Estimated by a model fitted to DFT

[estimated r2SCAN+rVV10] Pd(111)/ilmenite-structured MgTiO3(10−14) (remark: this method failed a lab check: a work of adhesion's change between two substrates): work of separation W_sep = 1.16 J m⁻²
[estimated r2SCAN+rVV10] Pnma Sr2Ge(001) on P63/mmc SrCuAs(11-20): work of separation W_sep = 0.97 J m⁻²
[estimated r2SCAN+rVV10] LaPd3(100) (Pm-3m) on a SnF3(100) (Fm-3m) substrate (remark: this method failed a lab check: work of separation): work of separation W_sep = 2.8 J m⁻²
[estimated r2SCAN+rVV10] Nb(100) (Im-3m) on a Ca3AsN(100) (Pnma) substrate (remark: this method failed a lab check: work of separation): work of separation W_sep = 1.66 J m⁻²